Learned estimates of DFT results for possibly hypothetical materials.

ML-r2SCAN+rVV10 run on MgO2H2 (0001) on a 4H SiC (10-10) substrate (remark: this method failed a lab check) finished: ideal work of separation = 0.78 J m⁻²
ML-r2SCAN+rVV10 run on P42/mnm TiO2(110) on I-42d MgSiAs2(100) (remark: this method failed a lab check) finished: ideal work of separation = 1.06 J m⁻²
ML-r2SCAN+rVV10 run on Mo2C (101) on a PbF4 (001) substrate (remark: this method failed a lab check) finished: ideal work of separation = 4.67 J m⁻²
ML-r2SCAN+rVV10 run on MgCl2 (0001) on a Cu (111) substrate (remark: this method failed a lab check) finished: ideal work of separation = 0.37 J m⁻²
ML-r2SCAN+rVV10 run on InAs (110) on an AlInN2 (100) [wurtzite (11-20)] substrate (remark: this method failed a lab check) finished: ideal work of separation = 1.16 J m⁻²
ML-r2SCAN+rVV10 run on Au (111) on a CuInS2 (110) substrate (remark: this method failed a lab check) finished: ideal work of separation = 1.03 J m⁻²
ML-r2SCAN+rVV10 run on F-43m AlSb(110) on P-4m2 CdZnTe2(100) [zincblende (110)] (remark: this method failed a lab check) finished: ideal work of separation = 1.06 J m⁻²
ML-r2SCAN+rVV10 run on Fm-3m TiN(100) on Pm-3n Nb3Sn(100) (remark: this method failed a lab check) finished: ideal work of separation = 2.44 J m⁻²
ML-r2SCAN+rVV10 run on cubic NbN (100) on a CsPbCl3 (110) substrate (remark: this method failed a lab check) finished: ideal work of separation = 0.68 J m⁻²
ML-r2SCAN+rVV10 run on YRh2 (110) on a Na3AgO2 (110) substrate, coincidence cell 2 (remark: this method failed a lab check) finished: ideal work of separation = 2.26 J m⁻²
ML-r2SCAN+rVV10 run on La2Hf2O7 (110) on a Cu2SnTe3 (010) substrate, coincidence cell 4 (remark: this method failed a lab check) finished: ideal work of separation = 0.41 J m⁻²
ML-r2SCAN+rVV10 run on XeF3 (10-1) on a CuInS2 (110) substrate, coincidence cell 2 (remark: this method failed a lab check) finished: ideal work of separation = 1.24 J m⁻²
ML-r2SCAN+rVV10 run on R-3c InF3(0001) on P63/m Nb3Se4(10-10), fit 2 (remark: this method failed a lab check) finished: ideal work of separation = 1.54 J m⁻²
ML-r2SCAN+rVV10 run on Li (110) on a Co2MnSi (111) substrate (remark: this method failed a lab check) finished: ideal work of separation = 2.45 J m⁻²
ML-r2SCAN+rVV10 run on I41/amd ScVO4(101) on P-3m1 Tm2O2S(01-11) (remark: this method failed a lab check) finished: ideal work of separation = 0.90 J m⁻²
ML-r2SCAN+rVV10 run on WS2 (0001) on a ZnGa2S4 (100) substrate (remark: this method failed a lab check) finished: ideal work of separation = 0.16 J m⁻²
ML-r2SCAN+rVV10 run on LaZn (111) on a SiB3 (010) substrate (remark: this method failed a lab check) finished: ideal work of separation = 2.91 J m⁻²
ML-r2SCAN+rVV10 run on Mo3Si (111) on a GeSe (100) substrate (remark: this method failed a lab check) finished: ideal work of separation = 2.69 J m⁻²
ML-r2SCAN+rVV10 run on PrPt2 (111) on a Ta2Se (001) substrate (remark: this method failed a lab check) finished: ideal work of separation = 1.36 J m⁻²
ML-r2SCAN+rVV10 run on BiSe2 (100) on an InGaAs2 (100) [zincblende (110)] substrate (remark: this method failed a lab check) finished: ideal work of separation = 0.96 J m⁻²
ML-r2SCAN+rVV10 run on Ni3Sn4 (100) on a SrSb2O6 (10-12) substrate (remark: this method failed a lab check) finished: ideal work of separation = 1.59 J m⁻²
ML-r2SCAN+rVV10 run on ZnSe (110) on a rhombohedral LaAlO3 (01-12) substrate (remark: this method failed a lab check) finished: ideal work of separation = 1.24 J m⁻²
ML-r2SCAN+rVV10 run on PbF2 (111) on a Cu (111) substrate, coincidence cell 4 (remark: this method failed a lab check) finished: ideal work of separation = 0.87 J m⁻²
ML-r2SCAN+rVV10 run on K2MgH4 (001) on a Si2CN4 (100) substrate (remark: this method failed a lab check) finished: ideal work of separation = 0.87 J m⁻²